Learned estimates of DFT results for known or invented materials (not calculations).

Br2I2Ta [Immm, No. 71], S incorporated on the Br sublattice | ML-DFT-HSE06 (remark: further charges may be stable) | acceptor ionization energy (0/-1): 1.09 eV
Ba2BiInS5 [Cmc21, No. 36], Mn incorporated on the In sublattice | ML-DFT-HSE06 (remark: further charges may be stable) | acceptor ionization energy (0/-1): 0.39 eV
Ca3Ga2N4 [C2/c, No. 15], Ga antisite on the Ca site | ML-DD-RSH-CAM (remark: further charges may be stable) | acceptor ionization energy (0/-1): 2.59 eV
MgO5Sn2 [Cmcm, No. 63], Al incorporated on the Mg sublattice | ML-r2SCAN with HSE06 band edges (remark: further charges may be stable) | acceptor ionization energy (0/-1): 3.80 eV